At the ML-DFT (r2SCAN) level, GdYSc2Te5 (P3m1, trigonal) shows a bulk modulus B of 42 GPa.
According to ML-r2SCAN+rVV10 with HSE06 band edges, Zr (0001) on top of ZrO2-terminated BaZrO3 (001) has a Schottky barrier to the conduction band of 0.6 eV.
According to ML-DFT (r2SCAN), NaInS2 (C2/c, monoclinic) (remark: without LO-TO splitting) has an ω_max(Γ) of 313 cm-1.
At the ML-r2SCAN+rVV10 level, glassy Si15.7B9.8Ti9.4O65 (remark: a learned potential made the glass) shows a per-atom formation energy of -2.9 eV per atom.
According to ML-r2SCAN with HSE06 band edges, a P interstitial (P_i) in Ca2ZnP2 (Cmc21, orthorhombic) (remark: further charges may be stable) has a trap level E_t − E_v (1+/0) of 0.5 eV.
According to ML-DFT (r2SCAN), Ta2CoMo2 (Immm, orthorhombic) has a bulk modulus B of 240 GPa.
At the ML-r2SCAN+rVV10 with HSE06 band edges level, Cr(110) on CaMoO4(112) (scheelite structure) shows a Schottky barrier to the conduction band of 0.6 eV.
According to ML-DFT (r2SCAN), the interface between Ag3Sb and β-Ga2O3 (100) has a γ_int of 1.1 J m-2.
At the ML-HSE06 + spin-orbit coupling level, In0.3125Al0.6875As/GaAs0.125Sb0.875 on In0.375Al0.625As(001) (remark: this method failed a lab check) shows a conduction band step from In0.3125Al0.6875As to GaAs0.125Sb0.875 of 0.0 eV.
At the ML-DFT (r2SCAN) level, Ca3Al2Si4O14 (P1, triclinic) shows a modulus of rigidity of 48 GPa.
At the ML-DFT (r2SCAN) level, a neutral N vacancy defect (Vac_N) in B5C36N5 (P3m1, trigonal) (N-rich chemical potentials) shows a defect formation enthalpy ΔH_f of 3.8 eV.
At the ML-r2SCAN+rVV10 level, NiIrGa2 (111) (Fm-3m, cubic) shows a WF of 4.7 eV.